According to ML-HSE06, YVO3 [P63/mmc] has an ε∞ of 4.5.